Surrogate-model predictions

estimated r²SCAN+rVV10 predicts that cubic PtAl(110)/tetragonal Ta₅Si₃(110) has a work of separation per unit area of 4.28 J m⁻². estimated r²SCAN+rVV10 predicts that Pm-3m Pd3Sn(110) on Fm-3m Pd(110) has a work of separation per unit area of 4.13 J m⁻². estimated r²SCAN+rVV10 predicts that trigonal PtSe₂(0001)/rutile IrO₂(101) has a work of separation per unit area of 0.65 J m⁻². estimated r²SCAN+rVV10 predicts that bcc Li(110)/tetragonal SrGa₄(103) has a work of separation per unit area of 1.43 J m⁻². estimated r²SCAN+rVV10 gives P42/mnm RuO2(100) on Pm-3m Sc3InN(110) a work of separation per unit area of 4.52 J m⁻². estimated r²SCAN+rVV10 predicts that tetragonal TaTe₄(100)/fcc Cu(110) has a work of separation per unit area of 1.34 J m⁻². estimated r²SCAN+rVV10 gives L12 ScRh₃(110)/monoclinic Sr₂B₂O₅(001) (remark: this method failed a lab check: work of separation) a work of separation per unit area of 1.64 J m⁻². estimated r²SCAN+rVV10 gives cubic NbO(100)/cubic AlSb(100) (remark: this method failed a lab check: work of separation) a work of separation per unit area of 2.63 J m⁻². estimated r²SCAN+rVV10 predicts that R-3m Pt3Te4(0001) on I4/mmm MoSi2(110) has a work of separation per unit area of 1.26 J m⁻². estimated r²SCAN+rVV10 gives L12 ThRh₃(110)/orthorhombic Ir₂Si(100) a work of separation per unit area of 4.62 J m⁻². estimated r²SCAN+rVV10 gives the interface between La(001) and KBr(001) (remark: this method failed a lab check: a work of adhesion's change between two substrates) an interface separation energy of 0.37 J m⁻². estimated r²SCAN+rVV10 gives WC-type MoP(10-10)/cubic NaBr(100) (remark: this method failed a lab check: work of separation) a work of separation per unit area of 0.23 J m⁻². estimated r²SCAN+rVV10 gives Fm-3m Ac(110) on P4/nmm TaMoN(001) a work of separation per unit area of 1.56 J m⁻². estimated r²SCAN+rVV10 gives trigonal Sc₂C(0001)/tetragonal Ba₃In₂O₆(001) (remark: this method failed a lab check: work of separation) a work of separation per unit area of 3.12 J m⁻². estimated r²SCAN+rVV10 gives the interface between Li(110) and ThO₂(110) (remark: this method failed a lab check: a work of adhesion's change between two substrates) an interface separation energy of 1.09 J m⁻². estimated r²SCAN+rVV10 predicts that tetragonal NbTe₄(110)/CsCl-type TlCl(110) (remark: this method failed a lab check: work of separation) has a work of separation per unit area of 0.26 J m⁻². estimated r²SCAN+rVV10 gives I4/mmm In(001) on Fdd2 Ba3P4(110) (remark: this method failed a lab check: work of separation) a work of separation per unit area of 0.78 J m⁻². estimated r²SCAN+rVV10 gives cubic ScNiBi(110)/orthorhombic LaCrO₃(100) a work of separation per unit area of 1.82 J m⁻². estimated r²SCAN+rVV10 gives C15 MgCu₂(100)/tetragonal WB(001) a work of separation per unit area of 3.24 J m⁻². estimated r²SCAN+rVV10 predicts that Pmmn Ag3Sn(100) on P63/mcm Sc5Si3(10-10) has a work of separation per unit area of 2.39 J m⁻². estimated r²SCAN+rVV10 predicts that hexagonal WB₂(0001)/orthorhombic ZrTe₅(010) has a work of separation per unit area of 1.98 J m⁻². estimated r²SCAN+rVV10 predicts that orthorhombic NbB(010)/cubic KCl(100) (remark: this method failed a lab check: work of separation) has a work of separation per unit area of 0.38 J m⁻². estimated r²SCAN+rVV10 gives scheelite CaWO₄(112)/triclinic Ca₂V₂O₇(101) a work of separation per unit area of 0.86 J m⁻². estimated r²SCAN+rVV10 gives γ′-Cu₃Al(001)/marcasite-type CuSe₂(001) a work of separation per unit area of 1.82 J m⁻².